# ML estimates for known or invented materials (not calculations)

Formula & Symmetry & System & Theory & Remark & Result \\
\hline
Ga$_{2}$WN$_{4}$ & I$\bar{4}$2d & - & ML-r2SCAN & - & G-modulus 76 GPa \\
a-Mg$_{26}$Si$_{74}$ (density 2.207 g/cm³) & - & - & ML-r²SCAN+rVV10 & a learned potential made the glass & energy of formation ΔE$_{f}$ 0.14 eV atom⁻¹ \\
Pm(0001) on top of cubic CdSe(110) & - & - & ML-r²SCAN+rVV10 with HSE06 band edges & this method failed a lab check; 4f levels left out & n-type SBH -0.31 eV \\
InLi$_{2}$BTe$_{4}$ & Pmm2, orthorhombic & tin-for-indium substitution & ML-r²SCAN+rVV10 with HSE06 band edges & further charges may be stable & donor level (+1/0) above E$_{v}$ 0.93 eV \\
Zr$_{2}$Co$_{2}$SnTe & P$\bar{4}$m2 & (100) surface & an ML model of the study of adsorption in HSE06 (starting from r²SCAN+rVV10's structures) & - & adsorption energy E$_{ads}$ of CO calculated with the HSE06 hybrid functional -2.60 eV \\
amorphous SiO$_{2}$/HfO$_{2}$ with a mixed-oxide dipole layer (75% Cs, 25% Sc) & - & - & ML-r2SCAN & a learned potential made the glass; this method failed a lab check; the HfO2 is largely crystalline & gate threshold voltage shift -1.746 V \\
Ca2HfO4 & Pmc21 & - & ML-HSE06 & - & predicted E$_{gap}$ 5.59 eV \\
ZnRhGe & Ima2 & neutral Zn vacancy (VZn), zinc-rich environment & ML-r2SCAN & - & formation energy E$_{f}$ 0.82 eV \\
bismuth tetroxide & P4$_{2}$/mnm & (110) surface & ML-r2SCAN & - & vacuum work function 5.57 eV \\
TiN(110)/α-In$_{2}$Se$_{3}$ monolayer (tetrahedral In down) contact & - & - & ML-r²SCAN+rVV10 with HSE06 band edges & this method failed a lab check & n-type SBH 0.26 eV \\
YAlO$_{3}$(001) with an Y$_{3}$TaO$_{7}$(100) overlayer, coincidence cell 2 & - & - & ML-r²SCAN+rVV10 with HSE06 band edges & - & valence-band offset (Y$_{3}$TaO$_{7}$ minus YAlO$_{3}$) 0.47 eV \\
HfGe$_{15}$Te$_{8}$Se$_{8}$ & P1 & - & ML-r²SCAN+rVV10 & - & direction-averaged phonon thermal conductivity of the isotopically pure crystal at 300 K from the Boltzmann transport equation with r2SCAN 1.88 W/m·K \\
Cu2TaS4 & P-42m & (100) surface & ML-r²SCAN+rVV10 & - & E$_{surf}$ 0.36 J/m² \\
ZrCuSiP & P4/nmm & - & ML-r2SCAN & - & predicted E$_{gap}$ 0.00 eV \\
β-(Al$_{x}$Ga$_{1-x}$)$_{2}$O$_{3}$ (x = 0.375)/β-Al$_{1.5}$In$_{0.25}$Ga$_{0.25}$O$_{3}$ heterojunction on a (010) β-Al$_{1.5}$Ga$_{0.5}$O$_{3}$ substrate & - & - & an ML model of a dielectric-dependent hybrid with spin–orbit coupling & this method failed a lab check & valence-band offset (β-Al$_{0.75}$Ga$_{1.25}$O$_{3}$ minus β-Al$_{1.5}$In$_{0.25}$Ga$_{0.25}$O$_{3}$) 0.21 eV \\
R-3m SrSn2As2(0001) on P4/mmm TiAl(110) & - & - & ML-r²SCAN+rVV10 & this method failed a lab check & work of separation 1.20 J/m² \\